Estimated by a model fitted to DFT

* Re(0001) on TeO2(101) (paratellurite structure): ML-estimated r²SCAN+rVV10 (remark: this method failed a lab check: a work of adhesion's change between two substrates) work of separation 1.59 J/m²
* cubic YP (100)/α-Pt2Si (100) stack: ML-estimated r²SCAN+rVV10 work of separation 2 J/m²